- NbMnAl6 (P4/mmm): ML-DFT (r2SCAN) universal anisotropy index 0.3
- Rb<sub>2</sub>Cu<sub>2</sub>Cl<sub>5</sub> (Pnma, #62): ML-hybrid DFT (HSE06) lead of parallel spins over the best other order 1 meV per magnetic atom
- MgNi<sub>5</sub>P<sub>3</sub> (Cmcm, #63): ML-r2SCAN+rVV10 density 6.2 g/cm³
- Y<sub>8</sub>Si<sub>3</sub>SnS<sub>4</sub> (R-3m, #166): ML-DFT (r2SCAN) reflectance (633 nm) 38 %
- BaGd2CuO5 (P4/mbm): ML-DFT (r2SCAN) vibrational free energy (298 K) 12 meV/atom
- VMo<sub>8</sub> (I4/mmm, #139): ML-DFT (r2SCAN) states at Fermi level with spin-orbit coupling 0.48 per eV per atom
- MgPdCu (P4mm, #99): ML-DFT (r2SCAN) volume 15 Å³/atom
- CsTlCl2 (R-3m): ML-r2SCAN with spin–orbit coupling valence spin splitting coefficient α 0.000 eV Å
- GdYH<sub>2</sub>Br<sub>4</sub> (P-6m2, #187): ML-r2SCAN with spin–orbit coupling conduction spin splitting 7 meV
- C<sub>2</sub>H<sub>2</sub>ZnIN<sub>3</sub>S (Pbcn, #60): ML-r2SCAN+rVV10 shifted to the HSE06 gap efficiency of an ideal solar cell 0.5 μm thick by direct absorption 0 %
- Ag5Ga3 (Fmm2): ML-DFT (r2SCAN) reflectance (650 nm) 80 %
- Ca(H<sub>2</sub>SO<sub>4</sub>)<sub>2</sub>(HSO<sub>4</sub>)<sub>2</sub> (P2<sub>1</sub>/c, #14): ML-r2SCAN+rVV10 shifted to the HSE06 gap direct absorption at 589 nm 0 per μm
- interface of In<sub>0.75</sub>Ga<sub>0.25</sub>As with In<sub>0.25</sub>Al<sub>0.125</sub>Ga<sub>0.625</sub>As, (110) orientation, at the in-plane lattice constant of InAs<sub>0.75</sub>P<sub>0.25</sub>: ML-HSE06 with spin–orbit coupling estimated second layer's gap 0.40 eV
- Al<sub>12</sub>Hg<sub>3</sub>AsH<sub>4</sub>N<sub>4</sub> (Cm, #8): ML-DFT (r2SCAN) volume 15 Å³/atom
- Li<sub>2</sub>Ca<sub>9</sub>CuSi<sub>3</sub>Rh (C2/m, #12): ML-DFT (r2SCAN) spin polarisation of current -1 %
- KLiYCl<sub>5</sub> (C2/c, #15): ML-r2SCAN+rVV10 cohesive energy with spin-orbit coupling 4.1 eV/atom
- Mn<sub>2</sub>ZnGe<sub>3</sub>Ir<sub>2</sub>Pt<sub>6</sub> (P23, #195): ML-DFT (r2SCAN) magnetisation 0.29 T
- glassy B<sub>44</sub>N<sub>8</sub>H<sub>48</sub> (1.968 g/cc): ML-r2SCAN+rVV10 (remark: a learned potential made the glass) mean bond length 1.70 Å
- Ru<sub>2</sub>ZrGa (Fm-3m, #225): ML-DFT (r2SCAN) zero point energy 31 meV/atom
- ZnSb<sub>2</sub>S<sub>6</sub>(110) slab (Pbcn, #60), from the bulk band edges: ML-DFT (r2SCAN) electron affinity 4.9 eV
- La<sub>2</sub>YMnS<sub>5</sub> (Cmc2<sub>1</sub>, #36): ML-DFT (r2SCAN) absorption of a small sphere in water (700 to 1350 nm) 9 μm²/μm³
- Y6IrCu2 (Immm): ML-DFT (r2SCAN) permittivity at 633 nm (ε2) 19
- Na<sub>3</sub>V(SN<sub>4</sub>)<sub>3</sub> (P-1, #2): ML-r2SCAN+U shifted to the HSE06 gap onset of direct absorption at 1 per μm 1.9 eV
- Ca<sub>2</sub>RhN (P4/mmm, #123): ML-r2SCAN+rVV10 permittivity at 633 nm (ε2) 8
- NbBr<sub>2</sub> (R3m, #160): ML-r2SCAN+rVV10 and r2SCAN largest clamped film e31f 0.09 C/m²
- Sc<sub>3</sub>GaCu<sub>2</sub> (P4mm, #99): ML-DFT (r2SCAN) net moment 0.00 μB/atom
- Li<sub>3</sub>Sc<sub>3</sub>W<sub>2</sub>O<sub>12</sub> (Ia-3d, #230): ML-DFT (r2SCAN) vibrational free energy (50 K) 73 meV/atom
- VMg2ZrAu4 (P4/mmm): ML-DFT (r2SCAN) elastic constant (C44) 64 GPa
- KNiGaP$_{2}$O$_{8}$ (P2$_{1}$/c): ML-r2SCAN+U shifted to the HSE06 gap refractive index at long wavelengths 1.6
- Ca<sub>5</sub>TaTiCr<sub>6</sub>Rh<sub>3</sub> (Pmm2, #25): ML-DFT (r2SCAN) lead of parallel spins over the best other order -209 meV per magnetic atom
- Na2Sc2USe6 (C2/m): ML-r2SCAN shifted to the HSE06 gap onset of direct absorption at 10 per μm 3.3 eV
- Sc<sub>2</sub>Bi<sub>4</sub>IClO<sub>8</sub> (P4/nmm, #129): ML-r2SCAN with spin–orbit coupling conduction spin splitting 0 meV